# Learned estimates of DFT results for known or invented materials (not first-principles results)

- CsH3P2O7·H2O (P-1), (01-1) surface: ML-r²SCAN IP 7.48 eV
- Ga$_5$IrO$_{15}$Si$_3$ (P2$_1$/m), (100)-oriented surface: ML-r²SCAN IP 6.01 eV
- Ga3Ge3BiO12 (P-1), (210) surface: ML-r²SCAN IP 7.34 eV
- HgZn15Ta8N24 (P1), (110) surface: ML-r²SCAN IP 5.33 eV
- BaIr2O4 (Pnma), (100) surface: ML-r²SCAN IP 1.32 eV
- CaLaLiS$_3$ (Pnma), (101)-oriented surface: ML-r²SCAN IP 5.47 eV
- Al$_2$CaO$_4$ (Pnma), (100)-oriented surface: ML-r2SCAN+rVV10 IP 3.96 eV
- HK$_3$Se$_2$ (P2$_1$/c), (011)-oriented surface: ML-r2SCAN+rVV10 IP 3.18 eV
- AsPRu (P2$_1$/c), (100)-oriented surface: ML-r2SCAN+rVV10 IP 5.21 eV
- GeO$_2$ (Pa$\bar{3}$), (201)-oriented surface: ML-r²SCAN IP 7.82 eV
- Mn$_2$O$_4$V (C2/c), (001)-oriented surface: ML-r2SCAN+U IP 4.52 eV
- AlCl6KRb2 (Fm-3m, No. 225), (210) slab: ML-r2SCAN+rVV10 IP 6.37 eV